WSi₂(110)/WSi₂N₄ monolayer was studied in ML-r2SCAN+rVV10, where its unrelaxed work of separation W_sep equals 0.38 J/m^2. Within ML-r2SCAN+rVV10, NbS₂/GaSe monolayer is found to have an unrelaxed work of separation W_sep of 0.27 J/m^2.